Surrogate-model predictions

ML-predicted r2SCAN+rVV10 run on Si₂CN₄ (100) [Aea2] with a SiO₂ (100) [P4₁2₁2] overlayer finished: interfacial work of separation = 2.3 J/m^2
ML-predicted r2SCAN+rVV10 run on La₃TaO₇ (110) [Cmcm] with a CdCl₂ (0001) [R3̄m] overlayer finished: interfacial work of separation = 0.5 J/m^2
ML-predicted r2SCAN+rVV10 run on P3221 CaIr2P2(10-10) on P3121 BiPO4(10-10) finished: interfacial work of separation = 1.5 J/m^2
ML-predicted r2SCAN+rVV10 run on R-3m RbHoS2(0001) on P-3m1 La2O3(0001) finished: interfacial work of separation = 0.2 J/m^2